Rough figures, taken from calculations and perturbed at random

approximate HSE06 run on baddeleyite-type HfO₂, vacancy–Lu complex (VO–LuHf) finished: binding energy (positive if they attract) (between neutral defects) = 3.93 eV